Task: estimate the ML-r2SCAN+rVV10 result for a neutral oxygen monovacancy in CsY2BiO6 (No. 148) (O-rich).
Answer: E_form 2.24 eV

Q: What does ML-r²SCAN give for a neutral selenium monovacancy in CaAg2GeTe3Se (No. 121) (Se-rich)?
A: The E_form is 1.98 eV.

Task: estimate the ML-r²SCAN result for a neutral Cu vacancy in Pt3CuZn (C2/c) (Cu-rich).
Answer: E_form 1.19 eV

Task: estimate the ML-r²SCAN result for a neutral Ga vacancy in Sr2Mg6Ga3 (R-3c) (Ga-rich).
Answer: E_form 1.42 eV

Q: What does ML-r²SCAN give for a neutral silver monovacancy in Ag2CaSiSe4 (No. 40) (Ag-rich)?
A: The E_form is 0.23 eV.

Q: What does ML-r²SCAN give for a neutral Fe vacancy in FeRh8 (I4/mmm) (Fe-rich)?
A: The E_form is 2.51 eV.

Q: What does ML-r²SCAN give for a neutral boron monovacancy in Li5BO4 (No. 59) (B-rich)?
A: The E_form is 9.10 eV.

Q: What does ML-r²SCAN give for a neutral sodium monovacancy in Na6CuSi2O8 (No. 2) (Na-rich)?
A: The E_form is 3.20 eV.